Machine-learning estimates, not calculations

At the ML-estimated r²SCAN+rVV10 level, Fd-3m Fe3O4(110) on Pnma LaYO3(100) (remark: this method failed a lab check: work of separation) shows an interfacial work of separation of 1.75 J m⁻².
According to ML-estimated r²SCAN+rVV10, cubic AuZn (100) deposited on cubic KTaO3 (100) (remark: this method failed a lab check: work of separation) has an interfacial work of separation of 0.54 J m⁻².
According to ML-estimated r²SCAN+rVV10, hexagonal YCu5 (11-21) deposited on trigonal CaCd2Sb2 (01-11) (remark: this method failed a lab check: work of separation) has an interfacial work of separation of 1.65 J m⁻².
According to ML-estimated r²SCAN+rVV10, cubic Ta (110) deposited on cubic DyH2 (111) has an interfacial work of separation of 2.53 J m⁻².